Machine-learning estimates, not calculations

| formula | case | theory | remark | result |
|---|---|---|---|---|
| 4H-SiC | vacant silicon site beside bismuth replacing a carbon atom | estimated HSE06 | shallow levels aren't counted | +1/0 level, VBM-referenced 0.96 eV |
| quartz-type GeO2 | Lu on Ge's site next to P on Ge's site | surrogate HSE06 | shallow levels aren't counted | +2/+1 charge-state transition energy above the VBM 0.41 eV |
| tetragonal SrTiO3 | Be at a Sr site beside Ag substituting for Ti | estimated HSE06 | shallow levels aren't counted | -1/-3 charge-state transition energy above the VBM 1.38 eV |
| sinoite (Si2N2O) | Re_Si substitution next to an extra, interstitial H atom | ML-predicted HSE06 | shallow levels aren't counted | transition level above valence band (+1/0) 2.93 eV |